This document contains no calculations or measurements, only machine-learned estimates of what each named method would give. Some random noise has been added.

Within the ML-estimated HSE06 approximation, the neutral-state binding energy for the centre in zinc-blende ZnTe resulting from the capture of an extra Cl atom between lattice sites by a vacancy left by a missing Te atom takes the value 4.62 eV.
Within ML-estimated HSE06, the neutral-state binding energy for the Cl interstitial and the Cr interstitial side by side in SnO comes to about 0.24 eV.
ML-estimated HSE06 | the O vacancy in the first coordination shell of Te occupying one O site in ZrSiO4 (remark: all defects neutral) | defect-defect binding energy | about 1.0 eV
The ML-estimated HSE06 functional places the defect-defect binding energy for Si at a site normally held by Se as a nearest neighbour of the Br-on-Se substitution in monolayer WSe2 (remark: all defects neutral) at about 1.9 eV.
System: Sn on the Hf sublattice and Au on the Hf sublattice in adjacent positions in the hafnon, HfSiO4 lattice; functional: ML-estimated HSE06; neutral binding energy (referenced to the two isolated neutral defects, positive if pairing is favoured): 0.50 eV.
The defect-pair binding energy obtained with ML-estimated HSE06 for an empty Al lattice site adjacent to one Ag atom in place of a host Al atom in θ-Al2O3 (remark: all defects neutral) is 1.5 eV.
In this work, the defect-defect binding energy for the nearest-neighbour pair of a vacant Si site and one Ba atom in place of a host Si atom in hafnon, HfSiO4 (remark: all defects neutral) at the ML-estimated HSE06 level is 0.7 eV.
Property: complex binding energy (sum of the two neutral formation energies minus that of the neutral pair); system: the nearest-neighbour pair of the Te-on-O substitution and As on the Ti sublattice in rutile TiO2; ML-estimated HSE06 value: -0.23 eV.
The table lists the ML-estimated HSE06 pair binding strength (energy by which the neutral pair lies below its separate neutral constituents) for the nearest-neighbour configuration of B on the Sn sublattice and Cr on the Sn sublattice in litharge-type SnO as -0.6 eV.
Density functional theory with ML-estimated HSE06 puts the neutral-pair binding energy for the 1NN complex of the Pt interstitial with the Zr_Ti substitutional defect in TiO2 (I41/amd) at 0.7 eV.
With ML-estimated HSE06, the pair binding energy for one N atom in an interstitial position and an extra Ni atom between lattice sites side by side in SnO2 (P42/mnm) (remark: all defects neutral) is about 3.1 eV.
The entry for β-Ga2O3 containing Cl at an interstitial site and a single Br atom replacing O as nearest neighbours records the ML-estimated HSE06 pair binding energy (energy of the isolated neutral defects minus that of the neutral pair) as 1.3 eV.
This section concerns zinc-blende ZnSe with a single S interstitial sitting right next to Mo at a site normally held by Zn, whose pair dissociation energy (energy needed to split the neutral pair into isolated neutral defects) in ML-estimated HSE06 is 2.79 eV.
